Output of a DFT surrogate (not calculations)

At the ML-r2SCAN meta-GGA level, amorphous Ge36Si16Te48 (remark: a learned potential made the glass) shows a static relative permittivity of 21.0.

At the ML-r2SCAN meta-GGA level, amorphous 69.3WO3–17Nb2O5–7.8Al2O3–5.9Ta2O5 (mol%) (remark: a learned potential made the glass) shows a static relative permittivity of 11.4.